All results below come from a machine-learned surrogate that estimates what the named method would give; none is a calculation or measurement. Some random noise has been added.

In the estimated HSE06 description of B on Ge's site next to interstitial Zr in diamond-cubic Ge (Fd-3m), the binding energy (positive if they attract) (between neutral defects) is 1.45 eV.
Estimated HSE06 predicts the binding energy Eb (neutral defects, positive = bound) for Fe on Si's site next to Hf on Si's site in diamond cubic Si (Fd-3m) to be about 1.4 eV.
Result for Ba on Ge's site next to interstitial Ag in diamond-cubic Ge (Fd-3m), estimated HSE06 level, pair binding energy (isolated defects minus complex) for neutral pair from neutral constituents: 2.28 eV.
The binding energy of the complex for neutral defects (energy released on pairing) obtained with estimated HSE06 for the antimony-platinum pair (Sb_Ge–Pt_Si) in zinc-blende SiGe (an ordered alloy) is 1.84 eV.
The estimated HSE06 result for the complex binding energy (neutral pair from neutral constituents, positive if bound) of a pair made of Ge-site F and Ge-site Sc in zinc-blende Si0.5Ge0.5 (alloy in an ordered configuration) is about 3.1 eV.
Here the overall binding energy for the dopant-decorated vacancy B3SeV in diamond cubic silicon (Fd-3m, #227) (remark: all defects neutral) is given by estimated HSE06 as 4.69 eV.
The estimated HSE06 result for the full dissociation energy (cost of separating the cluster into a vacancy and individual dopants, all neutral) of a cluster of one Sb and two B substituted next to a vacancy in diamond-cubic Ge (Fd-3m) is 1.87 eV.
The estimated HSE06 number for the pairing energy (neutral defects, positive if bound) of the lithium–magnesium complex (Li_{i}–Mg_{Si}) in Si-I is 1.65 eV.
